Task: estimate the ML-r2SCAN meta-GGA result for BaW<sub>5</sub> (#191).
Answer: phonon band centre 136 cm-1

Task: estimate the ML-r2SCAN meta-GGA result for SrSn<sub>4</sub>(PO<sub>4</sub>)<sub>6</sub> (#148).
Answer: phonon band centre 499 cm-1

Q: What does ML-r2SCAN+U give for ScGaO<sub>4</sub> (#60)?
A: The phonon band centre is 394 cm-1.

Task: estimate the ML-r2SCAN+U result for NiPtF6 (R-3).
Answer: phonon band centre 313 cm-1

Task: estimate the ML-r2SCAN meta-GGA result for CaAu<sub>3</sub>Zn<sub>7</sub> (#167).
Answer: phonon band centre 120 cm-1

Q: What does ML-r2SCAN+U give for Tl<sub>3</sub>MnV<sub>2</sub>F<sub>9</sub> (#164)?
A: The phonon band centre is 193 cm-1.

Q: What does ML-r2SCAN meta-GGA give for CuAg<sub>2</sub>TeMo<sub>2</sub>PS<sub>11</sub> (#82)?
A: The phonon band centre is 225 cm-1.

Task: estimate the ML-r2SCAN+rVV10 result for CsAlSeS (#9).
Answer: phonon band centre 184 cm-1

Q: What does ML-r2SCAN meta-GGA give for CaYRuO<sub>6</sub> (#163)?
A: The phonon band centre is 335 cm-1.

Task: estimate the ML-r2SCAN+U result for LaCoCrO<sub>6</sub> (#149).
Answer: phonon band centre 381 cm-1

Q: What does ML-r2SCAN meta-GGA give for Y<sub>5</sub>Si<sub>3</sub> (#193)?
A: The phonon band centre is 168 cm-1.

Q: What does ML-r2SCAN+rVV10 give for Sb<sub>2</sub>Te<sub>3</sub> (#14)?
A: The phonon band centre is 93 cm-1.

Q: What does ML-r2SCAN meta-GGA give for AgAsO<sub>2</sub> (#148)?
A: The phonon band centre is 284 cm-1.

Q: What does ML-r2SCAN meta-GGA give for Mo<sub>3</sub>WS<sub>12</sub> (#5)?
A: The phonon band centre is 267 cm-1.

Q: What does ML-r2SCAN+rVV10 give for CuPt<sub>2</sub>F<sub>12</sub> (#2)?
A: The phonon band centre is 307 cm-1.

Task: estimate the ML-r2SCAN meta-GGA result for Rb3PO4 (Pnma).
Answer: phonon band centre 330 cm-1